In place of calculations or measurements, all entries below give a machine-learned model's estimate of what the named method would yield. Some random noise has been added.

The work of separation after relaxation that ML-estimated r2SCAN+rVV10 assigns to the Cu (001)/ZrC (110) boundary decorated with hydrogen at a dose of 3.8e14 cm^-2 (remark: this method has passed no lab check, and failed one on pairs that react) is 2.9 J m⁻².
Q: What is the ML-estimated r2SCAN interface segregation energy (referenced to the dopant inside the semiconductor, negative if the best interface site attracts it) for lithium at an interstitial site in the interfacial region of TiSi₂/SiGe (110) (remark: an idealized interface)? A: about -1.2 eV.
Applied to the dopant-decorated vacancy InMg3V in Si (silicon), ML-estimated HSE06 gives the total binding energy (energy released on assembling the neutral cluster from isolated neutral defects) as 6.3 eV.
The ML-estimated r2SCAN+rVV10 functional places the work of separation (relaxed, with the impurity staying on whichever surface gives the lower energy) for an overlayer of Ir (001) on VN (110) with 11.3 boron atoms per square nanometre at the buried interface (remark: this method has passed no lab check, and failed one on pairs that react) at 3.6 J m⁻².
According to ML-estimated HSE06, the pairing energy for neutral defects (positive = bound) for yttrium on the germanium site adjacent to phosphorus on the oxygen site in α-quartz GeO$_{2}$ equals 3.1 eV.
We consider the As-Cl pair (As_Be–Cl_O) in wurtzite BeO, for which the ML-estimated HSE06 association energy for neutral defects (positive if bound) is 0.0 eV.
